However they are worded, all statements below give machine-learned estimates of the named method's results, not calculations or measurements. Some random noise has been added.

According to estimated HSE06 hybrid DFT, the binding energy of the complex (neutral pair from neutral constituents, positive = bound) for a Sc dopant on a Si site neighboring Sc in an interstitial position in 4H-silicon carbide (P6_3mc, #186) equals 3.3 eV.
This section concerns a complex of iron in an interstitial position and a missing cerium atom in ceria (CeO2) (Fm-3m, cubic), whose binding energy of the complex for neutral defects (energy released on pairing) in estimated HSE06 hybrid DFT is about 4.7 eV.
Within estimated HSE06 hybrid DFT, the complex binding energy (neutral pair from neutral constituents, isolated defects minus complex) for Hf-site vanadium paired with the Hf vacancy in HfO₂ (Pca2₁) comes to 4.9 eV.
The binding energy Eb (neutral defects, energy cost of separating the pair) that estimated HSE06 hybrid DFT assigns to an In–Sb defect pair (In(Zr)–Sb(O)) in monoclinic HfZrO4 (Pc, ordered alloy) is 2.5 eV.
Evaluating the binding energy of the complex (neutral pair from neutral constituents, positive means attraction) for a Li–Mn defect pair (Li(i)–Mn(i)) in hexagonal lanthana with estimated HSE06 hybrid DFT gives about 1.4 eV.
For Cd_{Ga}–Zn_{Ga} in gallium mononitride, the E_bind (energy cost of separating the pair) for neutral defects expected from estimated HSE06 hybrid DFT is about 0.9 eV.
Modelling the complex formed by an As substitutional on O and interstitial Zr in θ-aluminum oxide with estimated HSE06 hybrid DFT, one finds that the pairing energy (positive = bound) for neutral pair from neutral constituents is 5.5 eV.
Within the estimated HSE06 hybrid DFT approximation, the binding energy for neutral pair from neutral constituents (positive means attraction) for Cr on Zn's site next to Mn on Zn's site in wurtzite ZnO (P63mc) takes the value 0.7 eV.
In the case of a Sb dopant on an O site paired with a Sn dopant on a Si site (SbO–SnSi) in alpha-quartz SiO$_{2}$, the E$_{b}$ for neutral pair from neutral constituents (energy released on pairing) from estimated HSE06 hybrid DFT is 0.5 eV.
Checked the estimated HSE06 hybrid DFT pair stabilization energy (energy saved by combining two neutral defects into a neutral complex) for an added silver atom on top of the layer next to beryllium occupying one Mo site in single-layer MoSe2 and got about 1.7 eV.
In the case of Co on Zn's site next to interstitial C in zinc-blende ZnSe (F-43m), the binding energy (positive if they attract) (between neutral defects) from estimated HSE06 hybrid DFT is 3.67 eV.
With exchange and correlation described by estimated HSE06 hybrid DFT, the complex binding energy (neutral defects, positive means attraction) for the (Bi_S + Se_S) complex in zinc-blende ZnS is 0.4 eV.
When the Sc interstitial next to interstitial N in sinoite (disilicon dinitride oxide) is treated with estimated HSE06 hybrid DFT, the binding energy of the complex (energy released on pairing) for neutral defects is 4.97 eV.
At the estimated HSE06 hybrid DFT level, the pairing energy for neutral defects (energy released on pairing) for the (V_{As}–Ti_{Al}) defect complex in zincblende AlAs (F4̄3m) is about 1.3 eV.
The pair binding energy for neutral pair from neutral constituents (energy cost of separating the pair) for the vacancy–ruthenium complex (V(Ge)–Ru(i)) in α-quartz GeO2 (P3121, trigonal), according to estimated HSE06 hybrid DFT, is about 10.4 eV.
The estimated HSE06 hybrid DFT prediction for the E_bind (> 0 is attractive) for neutral pair from neutral constituents of C on O's site next to interstitial Mo in anatase TiO2 (I41/amd) is 4.8 eV.
Going by estimated HSE06 hybrid DFT, the defect binding energy (pair and separate parts all uncharged, positive means bound) for a defect pair in single-layer MoS2 with antimony on the Mo sublattice next to the sulfur adatom should be 0.7 eV.
The short answer is that the estimated HSE06 hybrid DFT binding energy (positive = bound) for neutral defects for In on N's site next to interstitial Al in Si2N2O (Cmc21) is about 3.68 eV.
